Estimated by a model fitted to DFT

{"compound": "Fm-3m gold(100) with a P6/mmm yttrium disilicide (10-11) overlayer", "method": "ML-estimated r2SCAN+rVV10", "work of separation (WoS) [J m-2]": 2.2}
{"compound": "R-3m RbSmO2(0001) with a P6/mmm magnesium diboride (10-11) overlayer", "method": "ML-estimated r2SCAN+rVV10", "remark": "this method failed a lab check: work of separation", "work of separation (WoS) [J m-2]": 0.3}
{"compound": "niobium carbide (001)–nickel(001) interface", "method": "ML-estimated r2SCAN+rVV10", "remark": "this method has passed no lab check, and failed one on pairs that react", "interfacial cleavage energy [J m-2]": 3.4}
{"compound": "Pm-3m TiRu(111) on R-3c Ga2O3(01-12)", "method": "ML-estimated r2SCAN+rVV10", "remark": "this method failed a lab check: work of separation", "work of separation (WoS) [J m-2]": 3.2}
{"compound": "P63/mmc rhodium monotelluride (10-10) with a Pm-3m HfIr3(111) overlayer", "method": "ML-estimated r2SCAN+rVV10", "work of separation (WoS) [J m-2]": 2.7}
{"compound": "Pm-3m CuAu3(100) on Cmcm CrB(111)", "method": "ML-estimated r2SCAN+rVV10", "work of separation (WoS) [J m-2]": 3.1}
{"compound": "P213 PtAl(100) with a P42/mnm tantalum dioxide (100) overlayer", "method": "ML-estimated r2SCAN+rVV10", "work of separation (WoS) [J m-2]": 1.6}
{"compound": "Im-3m Na(111) on I4/mmm NbGa3(112)", "method": "ML-estimated r2SCAN+rVV10", "work of separation (WoS) [J m-2]": 1.1}
{"compound": "Pm-3m LaSn3(110) on P63/mmc Tm(0001)", "method": "ML-estimated r2SCAN+rVV10", "work of separation (WoS) [J m-2]": 2.5}
{"compound": "Pm-3m HoRh(111) with a P63/mmc trititanium aluminide (0001) overlayer", "method": "ML-estimated r2SCAN+rVV10", "work of separation (WoS) [J m-2]": 3.7}
{"compound": "Pnma nickel monosilicide (001) with a R-3m PtCoO2(0001) overlayer", "method": "ML-estimated r2SCAN+rVV10", "work of separation (WoS) [J m-2]": 5.3}
{"compound": "I41/a BaAu2O4(112) with a Fm-3m calcium fluoride (110) overlayer", "method": "ML-estimated r2SCAN+rVV10", "work of separation (WoS) [J m-2]": 0.9}
{"compound": "Pm-3m YbIn(100) with a Pnma trinickel boride (001) overlayer", "method": "ML-estimated r2SCAN+rVV10", "work of separation (WoS) [J m-2]": 3.2}
{"compound": "R-3m RbYS2(10-11) with a P4/mmm potassium tetrachloropalladate(II) (111) overlayer", "method": "ML-estimated r2SCAN+rVV10", "work of separation (WoS) [J m-2]": 0.6}
{"compound": "R-3m Bi(01-12) on Fm-3m PtSn2(110)", "method": "ML-estimated r2SCAN+rVV10", "work of separation (WoS) [J m-2]": 0.9}
{"compound": "Fm-3m strontium fluoride (110) with a Pnma thorium disulfide (100) overlayer", "method": "ML-estimated r2SCAN+rVV10", "work of separation (WoS) [J m-2]": 0.3}
{"compound": "P63/mmc CaIn2P2(0001) with a Pbcn dimolybdenum carbide (101) overlayer", "method": "ML-estimated r2SCAN+rVV10", "remark": "this method failed a lab check: work of separation", "work of separation (WoS) [J m-2]": 2.7}
{"compound": "Pm-3m YPt3(100) with an Im-3m tantalum(110) overlayer", "method": "ML-estimated r2SCAN+rVV10", "work of separation (WoS) [J m-2]": 5.5}
{"compound": "R-3m cadmium chloride (0001) with a Fm-3m calcium telluride (100) overlayer", "method": "ML-estimated r2SCAN+rVV10", "work of separation (WoS) [J m-2]": 0.2}
{"compound": "barium sulfate (100)–CuPd(110) interface", "method": "ML-estimated r2SCAN+rVV10", "remark": "this method failed a lab check: a work of adhesion's change between two substrates", "interfacial cleavage energy [J m-2]": 0.6}
{"compound": "magnesium silicon nitride (100)–yttrium(0001) interface", "method": "ML-estimated r2SCAN+rVV10", "remark": "this method failed its lab check", "interfacial cleavage energy [J m-2]": 2.5}
{"compound": "zinc metatitanate (10−14)–scandium(0001) interface", "method": "ML-estimated r2SCAN+rVV10", "remark": "this method failed a lab check: a work of adhesion's change between two substrates", "interfacial cleavage energy [J m-2]": 3.2}
{"compound": "R-3m RbTbSe2(10-14) with a P63/mmc ruthenium(10-11) overlayer", "method": "ML-estimated r2SCAN+rVV10", "remark": "this method failed a lab check: work of separation", "work of separation (WoS) [J m-2]": 1.6}
{"compound": "F-43m ScPtSb(100) on F-43m CdTe(100)", "method": "ML-estimated r2SCAN+rVV10", "work of separation (WoS) [J m-2]": 1.4}